Approximate values from a learned model for materials that may not exist (not calculations).

With ML-r2SCAN, we obtain for Fe and Mo on each other's sites in Mo6Fe7 (space group R-3m) (charge: 0) an energy to exchange two nearby atoms of 0.25 eV.
Calculations on Fe2MoO6 (space group #136) with ML-r2SCAN yield a mean lattice thermal conductivity with one isotope of each element at 300 K by the Boltzmann equation in r2SCAN of 5.1 W/(m K).